# Estimates from a network trained on simulations for materials that may not exist

| Formula | Symmetry | Case | Theory | Remark | Result |
|---|---|---|---|---|---|
| β-Ga<sub>2</sub>O<sub>3</sub>(001) covered by LaS | - | - | ML-r2SCAN meta-GGA | - | γ<sub>int</sub> -1.84 J/m2 |
| P6/mmm HfB<sub>2</sub>(0001) deposited on Pm-3m CsBr(110) | - | - | ML-r²SCAN+rVV10 with HSE06 band edges | this method failed a lab check | n-type barrier height 2.28 eV |
| Ba<sub>3</sub>YB<sub>9</sub>S<sub>18</sub> | P6<sub>3</sub>/m | one barium and one yttrium atom with their lattice sites swapped, charge: 0 | ML-r2SCAN meta-GGA | - | total energy change on exchanging the positions of two nearby atoms 1.99 eV |
| YRu<sub>2</sub>B<sub>2</sub> | I4/mmm | - | ML-DFT (PBEsol) | - | electrical resistivity at 300 K 23.4 μΩ cm |
| LaAl<sub>2</sub>As<sub>3</sub> | Cmc2<sub>1</sub> | (010) surface, from the bulk band edges | ML-HSE06 hybrid DFT | - | ionisation energy 4.94 eV |
| iron-yttrium-phosphorus metallic glass (78 at.% Fe, 7 at.% Y and 15 at.% P) | - | - | ML-r2SCAN meta-GGA | a learned potential made the glass; the modulus is about 15% above a fully relaxed glass's | modulus of elasticity in tension 128 GPa |
| Ba2BiCoO5 | Ama2 | - | ML-r²SCAN+U | - | incompressibility 65 GPa |
| AlGaAs<sub>2</sub>(110) covered by TiIr<sub>3</sub> | - | - | ML-r2SCAN meta-GGA | - | γ<sub>int</sub> 0.78 J/m2 |
| amorphous gallium-silver-antimony-selenium (10 at.% Ga, 9 at.% Ag, 21 at.% Sb and 60 at.% Se) | - | - | ML-r²SCAN+rVV10 | a learned potential made the glass | density 5.34 g cm⁻³ |
| Ti<sub>46</sub>Ga<sub>2</sub>RuO<sub>30</sub> | P-3 | - | ML-r2SCAN meta-GGA | - | mean linear CTE at room temperature 8.1 ×10⁻⁶ K⁻¹ |
| CsPd<sub>2</sub>Si<sub>2</sub> | I4/mmm | (112) surface | ML-r2SCAN meta-GGA | - | surface energy σ 0.42 J/m2 |
| a-Bi-B-O (cation ratio Bi:B = 82:18) | - | - | ML-r²SCAN+rVV10 | a learned potential made the glass | modulus of elasticity in tension 42.5 GPa |
| YZrGe | P4/nmm | (113) surface | ML-BEEF-vdW, on RPBE's structures | - | E<sub>ads</sub>(O) from BEEF-vdW -3.30 eV |
| Ca<sub>2</sub>Tc<sub>2</sub>Ge<sub>2</sub>N | C2/m | - | ML-r2SCAN meta-GGA | - | incompressibility 92 GPa |
| MgCoFe<sub>2</sub>Mo<sub>2</sub>O<sub>8</sub> | C2/m | - | ML-r²SCAN+U | - | incompressibility 177 GPa |
| ordered K<sub>0.4</sub>Rb<sub>0.6</sub>LuS<sub>2</sub> | I4<sub>1</sub>/a | (121) surface, from the bulk band edges | ML-r²SCAN+rVV10 | - | ionisation energy 4.80 eV |